Task: estimate the ML model of the study of adsorption in HSE06 (starting from r2SCAN's structures) result for a (001)-oriented surface of Ruddlesden-Popper Eu2TiO4.
Answer: HSE06-calculated sulfur adsorption energy ΔE_S -0.13 eV

Task: estimate the ML model of the study of adsorption in HSE06+D4 (starting from r2SCAN+rVV10's structures) result for a (110)-oriented surface of La2Pt4As3 (Cmce, no. 64).
Answer: S adsorption energy (HSE06+D4) -1.67 eV

Task: estimate the ML model of the study of adsorption in HSE06 (starting from r2SCAN's structures) result for the (11-20) surface of Ta4InB6W3Au (P63mc).
Answer: HSE06-calculated carbon adsorption energy ΔE_C 1.68 eV

Task: estimate the ML model of the study of adsorption in HSE06 (starting from r2SCAN's structures) result for the (131) surface of Hf3S4 (Cmmm).
Answer: E_ads of OH (HSE06) -1.61 eV

Task: estimate the ML model of the study of adsorption in HSE06 (starting from r2SCAN's structures) result for the (11-20) surface of Co4Ge (R-3m).
Answer: HSE06-calculated carbon adsorption energy ΔE_C 1.76 eV

Q: What does an ML model of the study of adsorption in HSE06 (starting from r2SCAN's structures) give for a (10-13)-oriented surface of Ti3TaC2As2 (P3m1, no. 156)?
A: The E_ads of CO (HSE06) is -1.70 eV.

Q: What does an ML model of the study of adsorption in HSE06 (starting from r2SCAN+rVV10's structures) give for the (11-22) surface of YRu6As4 (P-6m2)?
A: The HSE06-calculated hydrogen adsorption energy ΔE_H is -1.06 eV.

Task: estimate the ML model of the study of adsorption in HSE06+D4 (starting from r2SCAN's structures) result for a (110)-oriented surface of BaAu5Cd (I-4m2, no. 119).
Answer: F adsorption energy (HSE06+D4) -0.96 eV

Q: What does ML-RPBE give for a (111)-oriented surface of UAuSb2 (P4/nmm, no. 129)?
A: The H adsorption energy (RPBE) is 0.07 eV.

Q: What does an ML model of the study of adsorption in HSE06 (starting from r2SCAN's structures) give for a (100)-oriented surface of Li2SrCr2Se5 (P2/c, no. 13)?
A: The E_ads of CO (HSE06) is -0.51 eV.

Q: What does ML-BEEF-vdW, on RPBE's structures give for a (102)-oriented surface of Hf3NbB2 (P-42m, no. 111)?
A: The energy of adsorption Ead of sulfur at the BEEF-vdW level is -3.55 eV.

Task: estimate the ML-RPBE result for a (0001)-oriented surface of Rb2AuZn2 (P3m1, no. 156).
Answer: H adsorption energy (RPBE) 0.01 eV

Q: What does an ML model of the study of adsorption in HSE06 (starting from r2SCAN's structures) give for a (10-1)-oriented surface of GeTaO4 (P21/m, no. 11)?
A: The E_ads of CO (HSE06) is -0.24 eV.

Q: What does an ML model of the study of adsorption in HSE06+D4 (starting from r2SCAN's structures) give for a (0001)-oriented surface of Bi2Se3 (R-3m, no. 166)?
A: The H adsorption energy (HSE06+D4) is 1.20 eV.

Q: What does ML-r2SCAN meta-GGA give for a (0001)-oriented surface of Hf3TiNi8Ir4 (R-3m, no. 166)?
A: The r²SCAN adsorption energy of CO is -2.37 eV.

Q: What does an ML model of the study of adsorption in HSE06+D4 (starting from r2SCAN's structures) give for a (201)-oriented surface of Y2NiGe2 (C2/m, no. 12)?
A: The H adsorption energy (HSE06+D4) is -0.66 eV.